Estimates for ideal, clean interfaces

Within surrogate r2SCAN+rVV10, a gallium(001)/indium monotelluride (100) junction is found to have a work of separation W_sep of 0.74 J m⁻².

Within surrogate r2SCAN+rVV10, a nickel monoaluminide (110)/YPd3(110) junction is found to have a work of separation W_sep of 3.65 J m⁻².